At the ML-HSE06 with spin–orbit coupling level, the AlAs/Ga0.875Al0.125As heterojunction on GaAs0.0625P0.9375(001) (remark: this method failed a lab check) shows a hole barrier from the first layer into the second of -0.52 eV. According to ML-HSE06 with spin–orbit coupling, ZnS0.3125Te0.6875/Ge on GaAs(001) (remark: this method failed a lab check) has a hole barrier from the first layer into the second of -0.65 eV. At the ML-HSE06 with spin–orbit coupling level, the GaP0.125As0.875/Ge0.75Si0.25 heterojunction on Si0.5Ge0.5(110) (remark: this method failed a lab check) shows a hole barrier from the first layer into the second of -0.40 eV. According to ML-HSE06 with spin–orbit coupling, GaP/Al0.9375Ga0.0625As0.3125P0.6875 on GaAs(110) (remark: this method failed a lab check) has a hole barrier from the first layer into the second of 0.42 eV. At the ML-HSE06 with spin–orbit coupling level, InAs0.1875P0.8125/In0.1875Al0.8125As0.8125Sb0.1875 on GaSb(001) (remark: this method failed a lab check) shows a hole barrier from the first layer into the second of -0.16 eV. According to ML-HSE06 with spin–orbit coupling, the Zn0.8125Cd0.1875Se0.3125Te0.6875/In0.8125Ga0.1875As0.875Sb0.125 heterojunction on GaSb(001) (remark: this method failed a lab check) has a hole barrier from the first layer into the second of -0.34 eV. At the ML-HSE06 with spin–orbit coupling level, the Ga0.6875In0.3125As/Ga0.8125In0.1875As heterojunction on In0.25Ga0.75As(001) (remark: this method failed a lab check) shows a hole barrier from the first layer into the second of 0.02 eV. At the ML-HSE06 with spin–orbit coupling level, the In0.6875Ga0.3125As0.8125Sb0.1875/Ga0.6875In0.3125Sb heterojunction on InAs(001) (remark: this method failed a lab check) shows a hole barrier from the first layer into the second of -0.51 eV. At the ML-HSE06 with spin–orbit coupling level, the Sn0.125Ge0.875/Al0.25Ga0.75As0.75Sb0.25 heterojunction on GaAs(001) (remark: this method failed a lab check) shows a hole barrier from the first layer into the second of 0.59 eV. According to ML-HSE06 with spin–orbit coupling, the Si/AlP0.125As0.875 heterojunction on GaAs(001) (remark: this method failed a lab check) has a hole barrier from the first layer into the second of 0.48 eV. According to ML-HSE06 with spin–orbit coupling, the ZnTe/ZnTe0.9375Se0.0625 heterojunction on ZnTe(001) (remark: this method failed a lab check) has a hole barrier from the first layer into the second of 0.03 eV. At the ML-HSE06 with spin–orbit coupling level, the Ga0.6875Al0.3125As/MgS0.8125Se0.125Te0.0625 heterojunction on GaAs(001) (remark: this method failed a lab check) shows a hole barrier from the first layer into the second of 1.63 eV. At the ML-HSE06 with spin–orbit coupling level, the Cd0.4375Hg0.5625S/In0.4375Al0.375Ga0.1875As heterojunction on In0.3Ga0.7As(110) (remark: this method failed a lab check) shows a hole barrier from the first layer into the second of -0.66 eV. At the ML-HSE06 with spin–orbit coupling level, Zn0.125Cd0.875S0.1875Se0.5Te0.3125/In0.5625Ga0.4375As on InP(110) (remark: this method failed a lab check) shows a hole barrier from the first layer into the second of -0.35 eV. According to ML-HSE06 with spin–orbit coupling, the MgS/Ga0.625Al0.375As heterojunction on GaAs(001) (remark: this method failed a lab check) has a hole barrier from the first layer into the second of -2.33 eV. According to ML-HSE06 with spin–orbit coupling, the In0.25Al0.375Ga0.375Sb/InSb0.0625As0.9375 heterojunction on InP(001) (remark: this method failed a lab check) has a hole barrier from the first layer into the second of 0.58 eV.